amorphous In47As28Zr17W8 oxide / ML-r2SCAN+rVV10 (remark: a learned potential made the glass) / formation energy per atom (E_form) -2.13 eV atom⁻¹
NbOxNy glass (O:N = 56:44) / ML-r2SCAN with HSE06's shift (remark: a learned potential made the glass; this method failed a lab check) / predicted Eg (Tauc) 2.93 eV